Estimates from a network trained on simulations for known or invented materials:

ML-r2SCAN run on SiGaSb in P63/mmc, (0001) surface finished: surface energy = 0.62 J/m²
ML-r²SCAN+rVV10 run on Sb in R-3m, dilute Cr solute finished: heat of solution from its element = 1.01 eV
ML-r2SCAN run on orthorhombic Cu3Co6Ga16Sc3 in No. 71 finished: plasma frequency = 2.59 eV
ML-r²SCAN with hybrid band edges run on a-Nb0.6Zr0.4O2.3/gallium nitride gate stack (remark: a learned potential made the glass; this method failed a lab check) finished: electron barrier = 0.90 eV
ML-r²SCAN+rVV10 with HSE06 band edges run on Co(0001) on Ta2O5(110) (B-type pentoxide structure) finished: electron barrier = 1.75 eV
ML-r2SCAN run on orthorhombic Ir5NiCr6 in No. 55 finished: shear modulus = 131 GPa
ML-r²SCAN+rVV10 run on tetragonal RhGa3 in No. 123 finished: estimated band gap = 0.00 eV
ML-evGW0 run on monoclinic SnCdAg2S4 in No. 7 finished: estimated band gap = 1.78 eV